All values below are estimates from a machine-learned model of what the named method would give, not calculations or measurements. Some random noise has been added.

Evaluating the pair binding strength (energy by which the neutral pair lies below its separate neutral constituents) for Sn on the Ti sublattice and As at a site normally held by O side by side in anatase TiO2 with ML-predicted HSE06 gives about 0.1 eV.
For a vacant site bordered by two P in substitutional positions in Si with the Mn interstitial attached, the trapping energy (energy released when the neutral cluster binds one more neutral interstitial) at the ML-predicted HSE06 level of theory is 3.1 eV.
Within the ML-predicted HSE06 approximation, the complex binding energy (sum of the two neutral formation energies minus that of the neutral pair) for the 1NN complex of the Br_O substitutional defect with one Ca atom in place of a host Ti atom in tetragonal SrTiO3 takes the value about 3.1 eV.
In the ML-predicted HSE06 description of silicon with an interstitial vanadium atom sitting right next to one Ta atom in place of a host Si atom (remark: all defects neutral), the pairwise binding energy is 1.50 eV.
For a system consisting of the 1NN complex of a single Hf atom replacing Y with C at a site normally held by O in Y2O3, the ML-predicted HSE06 pair binding strength (energy by which the neutral pair lies below its separate neutral constituents) is about 4.1 eV.
For a system consisting of a single Ge atom replacing Si at the Mo3Ge/Si(110) interface (remark: an idealized interface), the ML-predicted r2SCAN solute segregation energy (energy with the dopant at its preferred interface site less that with it in the semiconductor) is 0.01 eV.
The ML-predicted HSE06 prediction for the binding energy (neutral pair relative to its separate neutral parts, positive if bound) of the nearest-neighbour configuration of the As_O substitutional defect and interstitial Fe in SnO2 (P42/mnm) is 1.7 eV.
The entry for the N_S substitutional defect in the first coordination shell of a single N atom replacing S in WS2 (P63/mmc) records the ML-predicted HSE06 binding energy (separated minus paired, all defects neutral) as 0.22 eV.
